Output of a DFT surrogate for materials that may not exist (not first-principles results).

* cubic Ca6Fe7Mo2O19 (space group I-43d), Ca diffusion via vacancies, path: the easiest: ML-r²SCAN on a learned potential's paths activation barrier for hopping 1.31 eV
* orthorhombic Ca2Mg3Ni (space group Pmm2), Mg diffusion via vacancies, path: the easiest: ML-r²SCAN on a learned potential's paths activation barrier for hopping 0.44 eV
* monoclinic C5Ti6 (space group C2/m), Ti diffusion via vacancies, path: the easiest: ML-r²SCAN on a learned potential's paths activation barrier for hopping 3.90 eV
* monoclinic AsMg2P3Si2 (space group C2), Mg diffusion via vacancies, ion charge: 2, path: the easiest: ML-r²SCAN on a learned potential's paths activation barrier for hopping 0.58 eV
* rhombohedral AcAgSe2 (space group R-3m), migration of the Ag interstitial, path: the easiest: ML-r²SCAN on a learned potential's paths activation barrier for hopping 0.27 eV
* orthorhombic C4H6N8O4 (space group Fdd2), H diffusion via vacancies, ion charge: 2, path: the easiest: ML-HSE06 on a learned potential's paths activation barrier for hopping 0.83 eV
* tetragonal As4Ga3LiZn (space group P-42m), Zn diffusion via vacancies, ion charge: 3, path: the easiest: ML-HSE06 on a learned potential's paths activation barrier for hopping 1.49 eV
* cubic NbRu3 (space group Pm-3m), migration of the Ru interstitial, path: the easiest: ML-r²SCAN on a learned potential's paths activation barrier for hopping 0.46 eV
* Cs2TlBiSe3 (space group P213), Cs migration by the interstitial mechanism, charge: 1, path: the easiest: ML-HSE06 on a learned potential's paths activation barrier for hopping 0.14 eV
* monoclinic Be2CdMoO6 (space group P2_1/c), Be diffusion via vacancies, ion charge: 2, path: the easiest: ML-HSE06 on a learned potential's paths activation barrier for hopping 1.76 eV
* orthorhombic Mo5SiV6 (space group Immm), Mo diffusion via vacancies, path: the easiest: ML-r²SCAN on a learned potential's paths activation barrier for hopping 1.64 eV
* orthorhombic FeRb3S3 (space group Cmce), migration of the Rb interstitial, ion charge: 2, path: the easiest: ML-HSE06 on a learned potential's paths activation barrier for hopping 0.19 eV
* orthorhombic Ge3SiZr2 (space group Pmma), migration of the Si interstitial, path: the easiest: ML-r²SCAN on a learned potential's paths activation barrier for hopping 0.55 eV
* orthorhombic MgZn3Zr (space group Cmcm), migration of the Zn interstitial, path: the easiest: ML-r²SCAN on a learned potential's paths activation barrier for hopping 0.20 eV
* tetragonal O10Ru2Ta3 (space group P4_2/mnm), migration of the O interstitial, path: the easiest: ML-r²SCAN on a learned potential's paths activation barrier for hopping 0.83 eV
* CaZn15S16 (space group Pm), Ca migration by the vacancy mechanism, charge: 1, path: the easiest: ML-HSE06 on a learned potential's paths activation barrier for hopping 1.15 eV